{"formula": "PtFe2Co2CuInSn2(120) surface", "sg": "Amm2", "xc": "ML-DFT-r2SCAN", "surface energy γ [J/m2]": 1.15}
{"formula": "W8GaSn", "sg": "P4/nmm", "xc": "ML-DFT-r2SCAN", "rigidity modulus [GPa]": 106}
{"formula": "TaS2 contact to monolayer SnO", "xc": "ML-r2SCAN+rVV10 with HSE06 band edges", "remark": "this method failed a lab check", "n-SBH [eV]": 3.28}
{"formula": "SnGe2P3H3O15", "sg": "P-1", "case": "H self-interstitial, in the growth that favours it most", "xc": "ML-r2SCAN with HSE06 band edges", "remark": "further charges may be stable", "E_form (EF at midgap) [eV]": 0.59}
{"formula": "ScMnAl2Si2", "sg": "P63/mmc", "case": "(10-10) surface", "xc": "ML-DFT-r2SCAN", "workfunction [eV]": 4.05}
{"formula": "Cd3Ge6O9N4", "sg": "P3", "xc": "ML-DFT-r2SCAN", "remark": "without LO-TO splitting", "highest-frequency Γ mode without LO–TO splitting [cm-1]": 947}
{"formula": "Sc3AsO6", "sg": "P3", "case": "at 300 K", "xc": "ML-r2SCAN+rVV10", "κL (isotopically pure) [W/(m K)]": 4.4}
{"formula": "K2TaH7", "sg": "C2/c", "xc": "ML-DFT-HSE06", "estimated VBM–CBM gap [eV]": 3.64}
{"formula": "norrishite (K0.5Li0.5MnSi2O6)", "xc": "ML-r2SCAN+U and HSE06", "total (electronic + ionic) dielectric constant": 6.9}
{"formula": "Cmcm Nb2B3(010) on P-3m1 TiS2(0001)", "xc": "ML-r2SCAN+rVV10 with HSE06 band edges", "remark": "this method failed a lab check", "n-SBH [eV]": 0.18}
{"formula": "Cu2B2TeS3", "sg": "P1", "xc": "ML-DFT-r2SCAN", "effective mass of electrons [m₀]": 0.47}
{"formula": "ZrNbMoZn", "sg": "P4mm", "xc": "ML-DFT-r2SCAN", "estimated VBM–CBM gap [eV]": 0.00}
{"formula": "a-Ti0.67P0.28Al0.05O2.115", "xc": "ML-r2SCAN+rVV10", "remark": "a learned potential made the glass", "Young's modulus E [GPa]": 87}
{"formula": "BaZn(BO3)F", "sg": "P-6", "case": "Al incorporated on the Zn sublattice", "xc": "ML-r2SCAN with HSE06 band edges", "remark": "further charges may be stable", "charge-state transition level (+/0) referenced to the VBM [eV]": 5.06}
{"formula": "LaSiP3", "sg": "P2_1/c", "case": "Se incorporated on the P sublattice", "xc": "ML-r2SCAN with HSE06 band edges", "remark": "further charges may be stable", "acceptor ionization energy (0/−) [eV]": 1.31}
{"formula": "Ta(111) contact to monolayer ZrS3", "xc": "ML-r2SCAN+rVV10", "work of separation without relaxation [J/m2]": 6.50}
{"formula": "Sc8Ni2Ir(101) surface", "sg": "C2/m", "xc": "ML-DFT-r2SCAN", "surface energy γ [J/m2]": 1.44}
{"formula": "Pr4CoTi", "sg": "Pmc2_1", "xc": "ML-r2SCAN, quasi-harmonic to first order", "mean linear thermal expansion coefficient at 300 K from r2SCAN [×10⁻⁶ K⁻¹]": 10.3}
{"formula": "Ta2NbAl3O12", "sg": "R-3", "xc": "ML-DFT-r2SCAN", "formation energy from the elements [eV/atom]": -3.12}
{"formula": "NbCrIn4", "sg": "P4/mmm", "xc": "ML-DFT-r2SCAN", "bare plasma frequency ωpl [eV]": 3.32}
{"formula": "amorphous silicon strontium oxynitride (Sr/(Si+Sr) = 0.09, N/(N+O) = 0.83)", "xc": "ML-DFT-r2SCAN", "remark": "a learned potential made the glass", "DC dielectric constant": 8.8}
{"formula": "Sr2Mg3S5", "sg": "R-3m", "case": "at 300 K", "xc": "ML-DFT-r2SCAN", "κL (isotopically pure) [W/(m K)]": 3.3}
{"formula": "GaSb0.3125As0.6875/In0.125Al0.875As0.4375P0.5625, strained to GaAs0.7P0.3 (110)", "xc": "ML-HSE06+SOC", "remark": "this method failed a lab check", "barrier height for holes going from GaAs0.6875Sb0.3125 to In0.125Al0.875As0.4375P0.5625 [eV]": 1.30}
{"formula": "Ag(TeO3)I(100) surface", "sg": "P2_1/c", "xc": "ML-r2SCAN+D4", "ionization energy [eV]": 6.18}
{"formula": "hafnium metal (Hf)", "sg": "P6_3/mmc", "case": "dilute-limit Au incorporation", "xc": "ML-DFT-r2SCAN", "solution enthalpy referenced to the pure solute element [eV]": -0.46}
{"formula": "Ba solute in Ag at 450 K", "xc": "ML-DFT-r2SCAN", "free energy change per solute atom on segregation from the bulk to grain boundaries [eV]": -1.43}
{"formula": "ZnZrMo3O12(100) surface", "sg": "Pna2_1", "xc": "ML-RPBE", "RPBE adsorption energy of CO [eV]": -0.45}
{"formula": "amorphous Ge23Sn26Te15Se36", "xc": "ML-r2SCAN with HSE06's shift", "remark": "a learned potential made the glass; this method failed a lab check", "estimated Tauc bandgap Eg [eV]": 0.70}
{"formula": "SrYF5", "sg": "C2/c", "case": "Mn incorporated on the Y sublattice", "xc": "ML-r2SCAN with HSE06 band edges", "remark": "further charges may be stable", "acceptor ionization energy (0/−) [eV]": 4.41}
{"formula": "Mg2InVN4", "sg": "Pmn21", "xc": "ML-DFT-r2SCAN", "total (electronic + ionic) dielectric constant": 11.3}
{"formula": "amorphous bismuth hafnium oxynitride (Hf/(Bi+Hf) = 0.12, N/(N+O) = 0.29)", "xc": "ML-r2SCAN+rVV10", "remark": "a learned potential made the glass", "Young's modulus E [GPa]": 52.4}
{"formula": "amorphous silicon zirconium oxynitride (Zr/(Si+Zr) = 0.21, N/(N+O) = 0.12)", "xc": "ML-r2SCAN with HSE06's shift", "remark": "a learned potential made the glass; this method failed a lab check", "estimated Tauc bandgap Eg [eV]": 4.89}